Estimated by a model fitted to DFT

tetragonal Nb₃B₂(110) on top of hexagonal Zr₂InN(0001) | ML-estimated r2SCAN+rVV10 | work of separation 4.9 J/m²
Zr(0001)/X1 oxyorthosilicate-structured La₂SiO₅(100) interface | ML-estimated r2SCAN+rVV10 (remark: this method failed a lab check: a work of adhesion's change between two substrates) | work of separation 1.61 J/m²
K(110) on NiSi(210) (MnP structure) | ML-estimated r2SCAN+rVV10 (remark: this method has passed no lab check, and failed one on pairs that react) | work of separation 1.45 J/m²
cubic TaC(100) on top of hexagonal GaN(101̄0) | ML-estimated r2SCAN+rVV10 (remark: this method failed a lab check: work of separation) | work of separation 1.8 J/m²